Machine-learning estimates for real and hypothetical materials (not first-principles results).

an ML model of the study of adsorption in HSE06+D4 (starting from r2SCAN's structures) run on trigonal Pt3Os2(10-14) slab (P-3m1, trigonal) finished: energy change on sulfur adsorption using the HSE06 hybrid functional with Grimme's D4 dispersion = -2.52 eV